Learned estimates of DFT results for materials that may not exist (not simulated directly).

crystal; space group; system; method; remark; formation energy ΔE_f with the Fermi level at the center of the bandgap [eV]
monoclinic Ca2P2S6; P21/c, monoclinic; hydrogen interstitial (H_i), in the growth that favours it most; ML-r2SCAN with HSE06 band edges; further charges may be stable; 1.75